amorphous Fe0.57Al0.14B0.29 alloy by ML-r2SCAN (remark: a learned potential made the glass) → mass density 6.3 g cm⁻³
a-Pb0.49Nb0.34Ba0.17O1.51 by ML-r2SCAN+rVV10 (remark: a learned potential made the glass) → mass density 6.6 g cm⁻³
a-Al0.42Hf0.36La0.18Ta0.04O1.72 by ML-r2SCAN+rVV10 (remark: a learned potential made the glass) → mass density 6.6 g cm⁻³
a-HfMgOxNy (Hf:Mg = 85:15, O:N = 50:50) by ML-r2SCAN+rVV10 (remark: a learned potential made the glass) → mass density 9.4 g cm⁻³
amorphous Zn0.8Co0.12Ni0.08 alloy by ML-r2SCAN (remark: a learned potential made the glass) → mass density 7.6 g cm⁻³
a-Al0.32In0.32Si0.24Mg0.12O1.56 by ML-r2SCAN+rVV10 (remark: a learned potential made the glass) → mass density 4.2 g cm⁻³
a-Ti0.45Zr0.4La0.15O1.925 by ML-r2SCAN+rVV10 (remark: a learned potential made the glass) → mass density 5.0 g cm⁻³
a-Ge0.17Sb0.15Te0.68 by ML-r2SCAN+rVV10 (remark: a learned potential made the glass) → mass density 5.6 g cm⁻³
a-SiBBaOxNy (Si:B:Ba = 60:34:6, O:N = 50:50) by ML-r2SCAN+rVV10 (remark: a learned potential made the glass) → mass density 2.7 g cm⁻³
a-Zr0.51Hf0.38La0.11O1.945 by ML-r2SCAN+rVV10 (remark: a learned potential made the glass) → mass density 7.1 g cm⁻³
amorphous La80Si14Sr6 oxynitride with 46% N by ML-r2SCAN+rVV10 (remark: a learned potential made the glass) → mass density 5.8 g cm⁻³
amorphous Ca0.79Mo0.13Al0.08 alloy by ML-r2SCAN (remark: a learned potential made the glass) → mass density 2.1 g cm⁻³